- CsK2TeCl (space group Cmcm, No. 63): ML-r²SCAN+rVV10 electron DOS effective mass 0.34 m_0
- NiSbAsO4 (space group P-1): ML-r2SCAN meta-GGA electron DOS effective mass 2.62 m_0
- B4H5C2O6 (space group P2_1, No. 4): ML-r²SCAN+rVV10 electron DOS effective mass 4.2 m_0
- (NH4)2TiF6 (space group P21): ML-r²SCAN+rVV10 electron DOS effective mass 24.8 m_0